Properties predicted by machine learning for materials that may not exist (not simulated directly):

Crystal & Space group & System & Functional & Remark & Result \\
\hline
YHf₂PoH₄I₅ & P2₁, No. 4 & - & ML-r2SCAN+rVV10 & - & conduction-band effective mass 1.50 m0 \\
amorphous Ti69Hf31 oxide & - & - & ML-r2SCAN+rVV10 & a learned potential made the glass & E_form -3.44 eV/atom \\
Cs₄KAgY₂F₁₂ & R3̄m, No. 166 & - & ML-r2SCAN+U & - & modulus of elasticity in shear 13.6 GPa \\
AlN (aluminium nitride) & P4₂/mnm, No. 136 & N-on-Al antisite defect & ML-r2SCAN with HSE06 band edges & further charges may be stable & (1+/0) defect level above the top of the valence band 2.15 eV \\
1L-WSSe (Se side down) in contact with nickel disilicide (111) & - & - & ML-r2SCAN+rVV10 & - & rigid work of separation 0.36 J/m2 \\
amorphous Co41B25Fe34 & - & - & ML-DFT-r2SCAN & a learned potential made the glass & mass density (ρ) 7.77 g/cm³ \\
MnFe₈ & C2/m, No. 12 & Mn–Fe antisite pair, charge: 0 & ML-DFT-r2SCAN & - & formation energy of a pair of neighbouring anti-site defects -0.22 eV \\
P6₃/mmc osmium (0001)/Pnma yttrium orthoaluminate (001) interface & - & - & ML-r2SCAN+rVV10 with HSE06 band edges & this method failed a lab check & electron barrier height 3.59 eV \\
Cs₂KHfOF₅ & P1̄, No. 2 & - & ML-DFT-r2SCAN & - & m_h 14.4 m0 \\
BaF₂ (barium difluoride) & Pnma, No. 62 & substitutional Na impurity at the Ba site, in the growth that favours it most & ML-r2SCAN with HSE06 band edges & further charges may be stable & formation energy for E_F in the middle of the band gap -1.91 eV \\
Cs₂AgVO₄ & Fddd, No. 70 & - & ML-DFT-r2SCAN & - & ε_elec from r2SCAN 3.25 \\
Cu₃V₂O₈ (copper(II) orthovanadate) & P1̄, No. 2 & - & ML-r2SCAN+U & - & formation energy -1.64 eV/atom \\
CuZn2O3 & Fm-3m & - & ML-DFT-HSE06 & - & estimated E_gap 2.45 eV \\
LaB₂O₄F & Pbca, No. 61 & - & ML-DFT-r2SCAN & - & B_0 91 GPa \\
Cs₅Mo₄AsO₁₆ & P2₁/c, No. 14 & - & ML-DFT-r2SCAN & - & conduction-band effective mass 16.2 m0 \\
Sr₆Mn₄Al₉V₂Cr & P4₃32, No. 212 & (211) face & ML-DFT-r2SCAN & - & surface energy 0.99 J/m2 \\
Mg₂HgS₃ & Fdd2, No. 43 & substitutional Rb impurity at the Mg site, in the growth that favours it most & ML-r2SCAN with HSE06 band edges & further charges may be stable & formation energy for E_F in the middle of the band gap 1.95 eV \\
Mn & Pm-3n & dilute Ga solute & ML-DFT-r2SCAN & - & enthalpy of dissolution of the solute from its elemental form -0.58 eV \\
S7Ag3Ga2Sn4 & Immm & - & ML-r2SCAN+rVV10 & - & formation energy -0.39 eV/atom \\
glassy Si₀.₆₃B₀.₂₁Mg₀.₁₆O₀.₆₇₇N₀.₇₀₅ & - & - & ML-r2SCAN+rVV10 & a learned potential made the glass & mass density (ρ) 2.65 g/cm³ \\
Pm3̄m barium stannate (110) with a R3̄m KDyS₂ (101̄4) overlayer & - & - & ML-r2SCAN+rVV10 with HSE06 band edges & 4f levels left out & hole barrier from the film into the substrate 2.35 eV \\
Ba2YInS5 & Cmc21 & (100) surface, from the bulk band edges & ML-DFT-r2SCAN & - & valence band maximum below the vacuum level 5.15 eV \\
K₃PdH₅ & P4/mbm, No. 127 & (211) face, from the bulk band edges & ML-DFT-r2SCAN & - & valence band maximum below the vacuum level 4.21 eV \\
Fr₂Cu₂(SO₄)₃ & P2₁3, No. 198 & - & ML-DFT-HSE06 & - & static relative permittivity 7.5 \\